Machine-learning estimates, not calculations

Task: estimate the ML-predicted HSE result for a La dopant on a Zr site next to the C interstitial in monoclinic O2Zr.
Answer: binding energy of the complex for La_{Zr}′ + C_{i}′′ -> (La_{Zr}–C_{i})′′′ (isolated defects minus complex) -0.05 eV

Task: estimate the estimated HSE result for a Se dopant on an O site next to an Y dopant on a Hf site in monoclinic HfO2.
Answer: binding energy of the complex for Se_{O}^{••} + Y_{Hf}′ -> (Se_{O}–Y_{Hf})^{•} (isolated defects minus complex) 0.75 eV

Q: What does estimated HSE give for the Li interstitial next to the Na interstitial in Si-I?
A: The binding energy of the complex for Li_{i}^{•} + Na_{i}^{•} + 2 e⁻ -> (Li_{i}–Na_{i})^{×} (isolated defects minus complex) is 0 eV.

Task: estimate the surrogate HSE result for Cr on Ge's site next to interstitial Li in diamond-cubic Ge (space group Fd-3m).
Answer: binding energy of the complex for neutral defects (isolated defects minus complex) 0.17 eV

Task: estimate the estimated HSE result for a Mo dopant on a Zn site next to the S self-interstitial in sphalerite (SZn).
Answer: binding energy of the complex for Fermi level in the middle of the gap (isolated defects minus complex) 0.84 eV

Task: estimate the surrogate HSE result for Se on O's site next to interstitial Na in α-quartz SiO2 (space group P3221).
Answer: binding energy of the complex for Fermi level in the middle of the gap (isolated defects minus complex) 0.03 eV

Q: What does estimated HSE give for a Zr dopant on a Ga site next to the vanadium interstitial in alpha-GaN?
A: The binding energy of the complex for Fermi level at the valence band maximum (isolated defects minus complex) is -1.25 eV.

Task: estimate the estimated HSE result for antisite P on the In sublattice next to the Fe interstitial in zinc-blende InP (space group F-43m).
Answer: binding energy of the complex for neutral defects (isolated defects minus complex) 0.88 eV

Q: What does ML-HSE give for an As dopant on a La site next to a N dopant on an O site in hexagonal La2O3?
A: The binding energy of the complex for As_{La}′′′′ + N_{O}′ -> (As_{La}–N_{O})′′′′′ (isolated defects minus complex) is -0.18 eV.

Task: estimate the ML-predicted HSE result for Al on O's site next to a vacancy of Al in theta-Al2O3 (space group C2/m).
Answer: binding energy of the complex for Al_{O}^{•••} + V_{Al}′′′ -> (Al_{O}–V_{Al})^{×} (isolated defects minus complex) 5.82 eV

Task: estimate the surrogate HSE result for an Al dopant on a Si site next to a W dopant on a Si site in N2OSi2 (space group Cmc2_1).
Answer: binding energy of the complex for neutral defects (isolated defects minus complex) 3.02 eV

Task: estimate the ML-HSE result for a La dopant on a Hf site next to a Zn dopant on a Hf site in HfO4Zr (space group Pc) (ordered alloy phase).
Answer: binding energy of the complex for La_{Hf}^{×} + Zn_{Hf}^{×} -> (La_{Hf}–Zn_{Hf})^{×} (isolated defects minus complex) 1.17 eV

Task: estimate the surrogate HSE result for a Nb dopant on a W site next to a Re dopant on a W site in 2H-S2W.
Answer: binding energy of the complex for neutral defects (isolated defects minus complex) 1.49 eV

Task: estimate the surrogate HSE result for As on N's site next to a vacancy of Al in wurtzite AlN (space group P63mc).
Answer: binding energy of the complex for neutral defects (isolated defects minus complex) 4.35 eV

Q: What does surrogate HSE give for a C dopant on a N site next to a Sr dopant on a Si site in β-N4Si3 (space group P6_3/m)?
A: The binding energy of the complex for C_{N}^{•} + Sr_{Si}^{×} -> (C_{N}–Sr_{Si})^{•} (isolated defects minus complex) is 2.02 eV.

Q: What does ML-predicted HSE give for a Se dopant on an As site next to the Li interstitial in zinc-blende AsGa (space group F-43m)?
A: The binding energy of the complex for Fermi level at the valence band maximum (isolated defects minus complex) is -0.42 eV.

Q: What does surrogate HSE give for a F dopant on an O site next to a Mo dopant on a Ge site in quartz-type GeO2?
A: The binding energy of the complex for F_{O}′ + Mo_{Ge}^{×} -> (F_{O}–Mo_{Ge})′ (isolated defects minus complex) is 0.93 eV.

Task: estimate the ML-HSE result for a Ca dopant on an Al site next to a Ga dopant on an Al site in rhombohedral AlLaO3.
Answer: binding energy of the complex for Ca_{Al}′ + Ga_{Al}^{×} -> (Ca_{Al}–Ga_{Al})′ (isolated defects minus complex) 0.01 eV

Task: estimate the ML-predicted HSE result for an In dopant on a W site next to a P dopant on a Se site in 2H-Se2W.
Answer: binding energy of the complex for Fermi level at the conduction band minimum (isolated defects minus complex) -0.95 eV

Task: estimate the ML-predicted HSE result for an As dopant on a Si site next to the Ni interstitial in 4H-CSi.
Answer: binding energy of the complex for As_{Si}^{•} + Ni_{i}^{•} -> (As_{Si}–Ni_{i})^{••} (isolated defects minus complex) -0.53 eV

Task: estimate the estimated HSE result for B on Zn's site next to N on O's site in wurtzite ZnO (space group P63mc).
Answer: binding energy of the complex for B_{Zn}^{•} + N_{O}^{••} -> (B_{Zn}–N_{O})^{•••} (isolated defects minus complex) 0.58 eV

Q: What does estimated HSE give for a C dopant on an O site next to a N dopant on an O site in β-Ga2O3 (space group C2/m)?
A: The binding energy of the complex for neutral defects (isolated defects minus complex) is 1.56 eV.

Q: What does estimated HSE give for a C dopant on a Te site next to a C dopant on a Te site in TeZn (space group F-43m)?
A: The binding energy of the complex for C_{Te}^{×} + C_{Te}^{×} -> (C_{Te}–C_{Te})^{×} (isolated defects minus complex) is 0.83 eV.

Q: What does estimated HSE give for Re on Ga's site next to interstitial Co in InGaZnO4 (space group P2/m) (an ordered alloy)?
A: The binding energy of the complex for Re_{Ga}^{••} + Co_{i}^{•} -> (Re_{Ga}–Co_{i})^{•••} (isolated defects minus complex) is -0.67 eV.